{"compound": "MgBi2SnO6", "space_group": "R3", "method": "ML-r2SCAN", "maximum longitudinal piezoelectric strain coefficient [pC/N]": 86.6}